Approximate values from a learned model for known or invented materials (not first-principles results)

Task: estimate the ML-r2SCAN+rVV10 result for the Pt (001)–Ti2N (111) interface (remark: this method failed a lab check).
Answer: work of separation (WoS) 4.70 J/m^2

Q: What does ML-r2SCAN meta-GGA give for orthorhombic Ag5 Sb1 Y6 in Immm?
A: The E_form is -0.44 eV/atom.

Task: estimate the ML-r2SCAN+rVV10 with HSE06 band edges result for Rb on Ca's site in RbCaCl3 in Pnma (in the growth that favours it most) (remark: further charges may be stable).
Answer: formation energy for EF in the middle of the band gap 0.26 eV

Task: estimate the ML model of a dielectric-dependent hybrid with spin–orbit coupling result for the BiScO3–AgNbO3 heterointerface, (001) orientation, at the in-plane lattice constant of SrTi0.25Ge0.75O3 (remark: this method failed a lab check).
Answer: ΔEv (BiScO3 relative to AgNbO3) 0.07 eV